Rough figures, taken from calculations and perturbed at random

* HfZrO4 [Pc], single Sc atom replacing Hf next to one La atom in place of a host Zr atom, an ordered alloy: approximate HSE06 thermodynamic 0/-2 level above the valence band 1.25 eV
* alpha-quartz SiO2 [P3221], complex of Ga substituting for Si and a single Sn atom replacing Si at nearest-neighbour separation: approximate HSE06 transition level above valence band (0/-1) 1.99 eV
* diamond-cubic Ge [Fd-3m], Ge vacancy: approximate HSE06 (remark: at or just beyond a band edge in HSE06) energy of the +1/0 transition above the valence band top -0.55 eV
* InGaZnO4 [P2/m], Li at a Zn site next to a F_i interstitial, an ordered alloy: approximate HSE06 (remark: Li_Zn–F_i(0) can rearrange into a lower defect; Li_Zn–F_i can rearrange into a lower defect) ε(0/-1) referenced to the valence band edge 0.99 eV
* zinc-blende ZnSe, H_i interstitial: approximate HSE06 ε(+1/-1) referenced to the valence band edge 1.96 eV
* ferroelectric orthorhombic HfO2, C_O substitution paired with strontium on the hafnium site: approximate HSE06 ε(+1/0) referenced to the valence band edge 3.49 eV
* α-Al2O3 [R-3c], nearest-neighbour configuration of a single Ge atom replacing Al and C on the O sublattice: approximate HSE06 (remark: C_O–Ge_Al(+5) may not be converged; C_O–Ge_Al(+4) may not be converged; the host may rearrange around C_O–Ge_Al(+4)) E(+5/+4) − E_VBM 0.49 eV
* hexagonal BN, nearest-neighbor pair of a boron vacancy and magnesium at a boron site: approximate HSE06 (remark: Mg_B–v_B(+1) can rearrange into a lower defect; Mg_B–v_B(0) can rearrange into a lower defect; Mg_B–v_B(0) has rearranged away from the named sites; Mg_B–v_B can rearrange into a lower defect) +1/0 charge-state transition energy above the VBM 1.27 eV
* 4H-SiC, V_Si vacancy beside a N_C substitution: approximate HSE06 (remark: N_C–v_Si can rearrange into a lower defect) +1/0 level relative to the VBM -0.4 eV
* MgO [Fm-3m], nearest-neighbour pair of Sc at a site normally held by Mg and a vacant O site: approximate HSE06 location of ε(+3/+2) above the valence band edge 1.8 eV
* rhombohedral LaAlO3, V_La-V_O complex: approximate HSE06 transition level for +2/+1 relative to the VBM -0.04 eV
* wurtzite AlN [P63mc], nearest-neighbor pair of a missing Al atom and Sc in place of one Al atom: approximate HSE06 (remark: Sc_Al–v_Al can rearrange into a lower defect) transition level above valence band (+1/0) 0.52 eV
* diamond cubic Si, Pt_Si-Sb_Si complex: approximate HSE06 (remark: at or just beyond a band edge in HSE06) +2/+1 charge-state transition energy above the VBM -0.03 eV
* hexagonal GaN, Li interstitial and C occupying one N site on neighbouring sites: approximate HSE06 ε(+1/0) referenced to the valence band edge 0.51 eV
* monoclinic Ga2O3, Al atom occupying a Ga site paired with a missing Ga atom: approximate HSE06 (remark: the host may rearrange around Al_Ga–v_Ga(-2); Al_Ga–v_Ga can rearrange into a lower defect) position of the -2/-3 level above the VBM 2.35 eV
* C-type Y2O3, complex of Ca in place of one Y atom and a vacant Y site: approximate HSE06 (remark: the host may rearrange around Ca_Y–v_Y(-1)) thermodynamic -1/-3 level above the valence band 2.59 eV